Rough figures, taken from calculations and perturbed at random

Crystal; Space group; System; Theory; Remark; Result
m-HfO2; -; strontium–sulfur complex (Sr_Hf–S_O); approximate HSE06; the host may rearrange around Sr_Hf(0); binding energy for neutral pair from neutral constituents (energy released on pairing) 3.05 eV
Si; -; boron-vacancy complex (V_Si–B_Si); approximate HSE06; -; binding energy for neutral pair from neutral constituents (energy released on pairing) 1.01 eV
3C-SiC; F-43m; P on Si's site next to interstitial H; approximate HSE06; -; binding energy for neutral pair from neutral constituents (energy released on pairing) 0.86 eV
α-Al2O3; -; oxygen–carbon complex (O_i–C_Al); approximate HSE06; "some electrons of C_Al–O_i(-5) may be the host's own; C_Al–O_i(-5) may not be converged; the host may rearrange around C_Al(-3)"; binding energy for C_Al[-3] + O_i[-2] ⇌ (C_Al–O_i)[-5] (energy released on pairing) 0.42 eV